4H-SiC/amorphous AlBN2 interface
functional: ML-r2SCAN with hybrid band edges
remark: a learned potential made the glass; this method failed a lab check
electron injection barrier: 1.1 eV

ZrNbTe4 bilayer
functional: ML-r2SCAN+rVV10
remark: this method failed a lab check
interlayer separation energy: 0.36 J m-2